Machine-learning estimates, not calculations

Q: What does ML-estimated r²SCAN+rVV10 give for Cmcm YGe(010) on Pnma Ni3B(010)?
A: The work per unit area to separate the interface into two free surfaces is 3.97 J/m^2.

Q: What does ML-estimated r²SCAN+rVV10 give for hexagonal C(0001) grown on cubic CdS(110) (remark: this method failed a lab check: work of separation)?
A: The work per unit area to separate the interface into two free surfaces is 0.3 J/m^2.